Values estimated by a neural network for real and hypothetical materials (not first-principles results).

ML-DFT (r2SCAN) gives orthorhombic Cs<sub>2</sub>TeO<sub>4</sub> [Ama2, No. 40] an estimated minimum vertical gap between the valence and conduction bands of 3.73 eV.

ML-DFT (r2SCAN) gives cubic YPt<sub>3</sub> [Pm-3m, No. 221] a Fermi-surface rms average of v<sub>F</sub> of 4.68 ×10⁵ m/s.

ML-r2SCAN+rVV10 predicts that triclinic V<sub>3</sub>Cu<sub>3</sub>H<sub>6</sub>C<sub>5</sub>O<sub>12</sub> [P-1, No. 2] has a density of 3.36 g/cc.

ML-r2SCAN + SOC gives triclinic Ca<sub>5</sub>HgB<sub>4</sub>N<sub>2</sub>O<sub>9</sub> [P-1, No. 2] an E<sub>g</sub> (r2SCAN+SOC) of 2.81 eV.

ML-r2SCAN shifted to the HSE06 gap gives monoclinic KYPdS<sub>4</sub> [P2<sub>1</sub>, No. 4] a η<sub>max</sub> of an ideal 0.5 μm thick solar cell (direct transitions only) of 21.4 %.

ML-r2SCAN with HSE06 band edges gives Te vacancy in BaAlTeS [I212121] (in the growth that favours it most) (remark: further charges may be stable) a defect formation energy of the +2 charge state for E<sub>F</sub> at the valence band edge of -0.04 eV.

ML-hybrid DFT (HSE06) predicts that tetragonal Zr<sub>8</sub>Si<sub>7</sub>MoO<sub>32</sub> [I-4, No. 82] has a max. atomic moment of 1.08 μB.

ML-DFT (r2SCAN) predicts that Y2TiIr4Ga3 [P-4m2] has a cohesive energy E<sub>c</sub> of 5.84 eV/atom.